Rough figures, taken from calculations and perturbed at random

At the approximate HSE06 level, an aluminum–oxygen divacancy in α-Al2O3 [R-3c] (remark: v_Al can rearrange into a lower defect) shows an association energy (Vac_{Al}³⁻ + Vac_{O}²⁺ -> (Vac_{Al}–Vac_{O})⁻, isolated defects minus complex) of 3.67 eV.
At the approximate HSE06 level, a defect pair of a Sr substitutional on Hf and a Ti substitutional on Hf in ordered Hf0.5Zr0.5O2 [Pc] (atomically ordered alloy) shows an association energy (Sr_{Hf}²⁻ + Ti_{Hf}²⁻ -> (Sr_{Hf}–Ti_{Hf})⁴⁻, isolated defects minus complex) of -0.07 eV.
According to approximate HSE06, a defect pair of an As substitutional on Si and a P substitutional on Si in zinc blende Si0.5Ge0.5 [F-43m] (atomically ordered alloy) (remark: As_Si–P_Si can rearrange into a lower defect; P_Si(+1) can rearrange into a lower defect) has an association energy (Fermi level at the valence band maximum, isolated defects minus complex) of -0.28 eV.
At the approximate HSE06 level, Li on Zn's site next to interstitial H in InGaZnO4 [P2/m] (an ordered alloy) shows an association energy (neutral defects, isolated defects minus complex) of 3.62 eV.
At the approximate HSE06 level, a defect pair of a F substitutional on O and a Ti substitutional on Hf in HfSiO4 [I41/amd] shows an association energy (neutral defects, isolated defects minus complex) of 2.72 eV.
According to approximate HSE06, In on Ga's site next to interstitial O in β-Ga2O3 [C2/m] (remark: the host may rearrange around In_Ga–O_i(+2)) has an association energy (In_{Ga}⁰ + O_{i}⁺ + h⁺ -> (In_{Ga}–O_{i})²⁺, isolated defects minus complex) of 0.43 eV.
According to approximate HSE06, a defect pair of a substitutional S impurity and a substitutional Sn impurity in alpha-Ge has an association energy (neutral defects, isolated defects minus complex) of -0.31 eV.
At the approximate HSE06 level, a defect pair of a Mo substitutional on W and a Se vacancy defect in 2H-WSe2 shows an association energy (Mo_{W}⁰ + Vac_{Se}⁰ -> (Mo_{W}–Vac_{Se})⁰, isolated defects minus complex) of -0.11 eV.
According to approximate HSE06, Y on Hf's site next to Y on Hf's site in HfO2 [Pca21] has an association energy (Y_{Hf}⁰ + Y_{Hf}⁰ -> (Y_{Hf}–Y_{Hf})⁰, isolated defects minus complex) of 0.22 eV.
At the approximate HSE06 level, a defect pair of a Mg substitutional on Ga and a Sn substitutional on Ga in cubic GaAs shows an association energy (neutral defects, isolated defects minus complex) of 1.97 eV.
At the approximate HSE06 level, a defect pair of a Si substitutional on In and an In vacancy defect in bixbyite In2O3 [Ia-3] shows an association energy (neutral defects, isolated defects minus complex) of 2.07 eV.
According to approximate HSE06, a defect pair of an Al substitutional on Ge and interstitial H in rutile GeO2 [P42/mnm] has an association energy (Al_{Ge}⁻ + H_{i}⁺ -> (Al_{Ge}–H_{i})⁰, isolated defects minus complex) of 0.45 eV.